Nb/c-BN(110); ML-DFT (r2SCAN); interfacial energy per unit area (γ_int): 2.9 J/m²
Rb2Pa2P2S11 [P21/m]; ML-r2SCAN+rVV10; estimated E_g: 1.6 eV
Ti2Ga on AlGaAs2(001); ML-r2SCAN with HSE06 band edges (remark: this method failed a lab check); φ_Bn: 0.8 eV
Pd5B2/InP(110); ML-DFT (r2SCAN); interfacial energy per unit area (γ_int): 0.4 J/m²
TiFeSi3B [P4/mmm]; ML-DFT (r2SCAN); rigidity modulus: 133 GPa
In0.1875Al0.8125As/Al0.25Ga0.75As0.5Sb0.5 heterostructure, coherently strained to (110)-oriented Ge; ML-HSE06 with spin–orbit coupling (remark: this method failed a lab check); conduction band lineup (second layer measured from the first layer): 0.1 eV
CuGeAlO4 [C2]; ML-r2SCAN+U and HSE06; optical dielectric constant: 3.0
MgPt5Sb [P4/mmm]; ML-r2SCAN, quasi-harmonic to first order; direction-averaged linear expansion coefficient α_L(300 K) computed with the r2SCAN functional: 10 ×10⁻⁶ K⁻¹
ZrPt3 on CdZnTe2(110); ML-DFT (r2SCAN); interfacial energy per unit area (γ_int): 1.1 J/m²
Li5Ta5SiC5 [C2/m], (010) surface; an ML model of the study of adsorption in HSE06+D4 (starting from r2SCAN's structures); energy of adsorption of CO from the D4-corrected HSE06 hybrid functional: -2.3 eV
YP(100) on AuBr(001); ML-r2SCAN+rVV10 (remark: this method failed a lab check); work of interfacial separation: 0.3 J/m²
Sn2As [P-3m1]; ML-DFT (r2SCAN); electrical resistivity at 300 K: 13 μΩ·cm
SrCa3Te4 [Cmmm]; ML-DFT (r2SCAN) (remark: without LO-TO splitting); maximum zone-center phonon frequency (no LO-TO splitting): 200 cm^-1
Pr2GeO5 [Pnma], temperature: 300; ML-DFT (r2SCAN); isotopically pure average lattice thermal conductivity at 300 K (r2SCAN, BTE): 5 W/mK
Al0.1875Ga0.8125As0.4375P0.5625/GaAs on Al0.1875Ga0.8125P(001); ML-HSE06 with spin–orbit coupling (remark: this method failed a lab check); conduction band lineup (second layer measured from the first layer): 0.0 eV
LiVSn3B3F12 [P-1]; ML-hybrid DFT (HSE06); estimated E_g: 2.3 eV
Hf5Si3/BP(001); ML-r2SCAN with HSE06 band edges (remark: this method failed a lab check); φ_Bn: 1.0 eV
a-Ge19Si6Sb40Te25S10; an ML model of a learned potential; mass density (ρ): 5.2 g cm⁻³
Ca2RhTiSbO8 [C2], (100) surface; ML-DFT (r2SCAN); E_surf: 1.0 J/m²
LaSi3AgPAu4 [Pmn21]; ML-DFT (r2SCAN); rigidity modulus: 35 GPa
TiMnFeP2 [I-4m2]; ML-DFT (r2SCAN); ħω_p: 3.3 eV
Cu2Al2O5 [P-1]; ML-r2SCAN, without spin-orbit coupling, over all directions; average electron effective mass: 9 mₑ
Ca2Sc3Pt4 [Cm]; ML-DFT (r2SCAN); ΔH_f: -1.1 eV/atom
GaAs0.5625Sb0.4375/In0.1875Al0.8125As heterostructure, coherently strained to (001)-oriented In0.8125Ga0.1875P; ML-HSE06 with spin–orbit coupling (remark: this method failed a lab check); conduction band lineup (second layer measured from the first layer): 0.2 eV
amorphous Al51Mg43Nb6 oxide; ML-r2SCAN with HSE06's shift (remark: a learned potential made the glass; this method failed a lab check); estimated Tauc band gap: 4.8 eV
CoB [Cmcm], (112) surface; an ML model of the study of adsorption in HSE06+D4 (starting from r2SCAN's structures); energy of adsorption of CO from the D4-corrected HSE06 hybrid functional: -1.9 eV
MoB2(01-12)/NaBr(100) stack; ML-r2SCAN+rVV10 with HSE06 band edges (remark: this method failed a lab check); φ_Bn: 1.7 eV
GaAs0.0625Sb0.9375/Al0.75Ga0.25As on InAs(110); ML-HSE06 with spin–orbit coupling (remark: this method failed a lab check); valence band lineup (first layer measured from the second layer): 0.7 eV
face-centered cubic Pd, dilute Y impurity; ML-DFT (r2SCAN); enthalpy of dissolution of the solute from its elemental form: -3.4 eV
Ba2C3O8 [C2/m], Br atom occupying an O lattice site (BrO); ML-r2SCAN with HSE06 band edges (remark: further charges may be stable); (+/0) level relative to the valence band maximum: 3.3 eV
AgBr(110) deposited on Ba3Nb2O8(0001); ML-r2SCAN+rVV10 with HSE06 band edges; valence band lineup (film measured from the substrate): 1.4 eV
PdSn4/AlN(000-1); ML-DFT (r2SCAN); interfacial energy per unit area (γ_int): 1.7 J/m²